Estimates for ideal, clean interfaces

Formula & Method & Remark & W_sep [J/m^2] \\
\hline
Cr(110) with a Ti₅Si₃(101̄0) overlayer & ML-estimated r²SCAN+rVV10 & - & 4.16 \\
Pm-3m YZn(100) on I41/a BaMoO4(001) & ML-estimated r²SCAN+rVV10 & this method failed a lab check: work of separation & 1.69 \\